Machine-learning estimates, not calculations

We ran ML-r2SCAN+rVV10 on Fd-3m LaMg2(100) on F-43m TbNiSb(110) (remark: this method failed a lab check: work of separation) and found that its work of separation is 1.97 J/m^2.
We ran ML-r2SCAN+rVV10 on ZrRu(110) [Pm-3m]/FeF2(101) [P42/mnm] (remark: this method failed a lab check: work of separation) and found that its work of separation is 2.3 J/m^2.
We ran ML-r2SCAN+rVV10 on Pm-3m NbIr3(111) on P-3m1 Ti2O(10-10) and found that its work of separation is 5.76 J/m^2.
When BaPd(010) [Cmcm]/Ru(0001) [P63/mmc] is calculated with ML-r2SCAN+rVV10, the work of separation is 1.95 J/m^2.
When I-4 Zr3Te(110) on P63/mmc Be(0001) is calculated with ML-r2SCAN+rVV10, the work of separation is 3.5 J/m^2.
When P4/mmm MnPt(110) on Pm-3m TbMg(110) is calculated with ML-r2SCAN+rVV10, the work of separation is 3.08 J/m^2.
When TiSb2(112) [I4/mcm]/GeO2(10-10) [P3121] is calculated with ML-r2SCAN+rVV10 (remark: this method failed a lab check: work of separation), the work of separation is 2.52 J/m^2.
We ran ML-r2SCAN+rVV10 on VB2(10-11) [P6/mmm]/BaGeF6(01-12) [R-3m] (remark: this method failed a lab check: work of separation) and found that its work of separation is 0.67 J/m^2.
When Ti(10-11) [P63/mmc]/Ru(0001) [P63/mmc] is calculated with ML-r2SCAN+rVV10, the work of separation is 5.49 J/m^2.
When CoSn2(100) [I4/mcm]/ScRh3(111) [Pm-3m] is calculated with ML-r2SCAN+rVV10, the work of separation is 2.67 J/m^2.
We ran ML-r2SCAN+rVV10 on tetragonal zirconia-structured ZrO2(101) with an AgMg(110) overlayer (remark: this method failed a lab check: a work of adhesion's change between two substrates) and found that its work of separation is 0.96 J/m^2.
We ran ML-r2SCAN+rVV10 on TiAlN2(001) [P4/mmm] [rock salt (100)]/InAs(100) [F-43m] (remark: this method failed a lab check: work of separation) and found that its work of separation is 1.43 J/m^2.
We ran ML-r2SCAN+rVV10 on Cmcm Ta3N5(001) on R-3 MnTiO3(01-12) and found that its work of separation is 1.83 J/m^2.
When V3B2(110) [P4/mbm]/ZrTe(10-10) [P-6m2] is calculated with ML-r2SCAN+rVV10, the work of separation is 2.38 J/m^2.
When RbLuO2(10-14) [R-3m]/GeO2(110) [P42/mnm] is calculated with ML-r2SCAN+rVV10, the work of separation is 0.91 J/m^2.
We ran ML-r2SCAN+rVV10 on Bi(01-15) [R-3m]/W(111) [Im-3m] and found that its work of separation is 2.67 J/m^2.
When W(111) [Im-3m]/Hf5Si3(0001) [P63/mcm] is calculated with ML-r2SCAN+rVV10, the work of separation is 5.72 J/m^2.
When Ti2N(111) with a Cu(001) overlayer is calculated with ML-r2SCAN+rVV10 (remark: this method has passed no lab check, and failed one on pairs that react), the work of separation is 2.85 J/m^2.
We ran ML-r2SCAN+rVV10 on Pm-3m HoHg(100) on Fm-3m Al(111) and found that its work of separation is 2.39 J/m^2.
We ran ML-r2SCAN+rVV10 on ZrS(001) [P4/nmm]/Gd3NbO7(100) [Cmcm] (remark: this method failed a lab check: work of separation) and found that its work of separation is 0.9 J/m^2.
We ran ML-r2SCAN+rVV10 on SiO2(110) [I-42d]/CuGaO2(01-12) [R-3m] and found that its work of separation is 1.21 J/m^2.
We ran ML-r2SCAN+rVV10 on NbFeSb(110) [F-43m]/InAs(110) [F-43m] and found that its work of separation is 2.27 J/m^2.
When TaC(110) with a Tl(0001) overlayer is calculated with ML-r2SCAN+rVV10 (remark: this method has passed no lab check, and failed one on pairs that react), the work of separation is 1.93 J/m^2.
When InSiTe3(0001) [P-31m]/BaSiF6(11-20) [R-3m] is calculated with ML-r2SCAN+rVV10, the work of separation is 0.21 J/m^2.